A fitted model's guesses for known or invented materials

Bi2Zr4O11 (space group C2/c) by ML-hybrid DFT (HSE06) -> optical permittivity ε_opt 4.83
ordered Bi2Se0.5S2.5 (space group C2/m, no. 12), for T = 300 K by ML-r²SCAN+rVV10 -> isotopically pure lattice thermal conductivity 1.41 W/(m·K)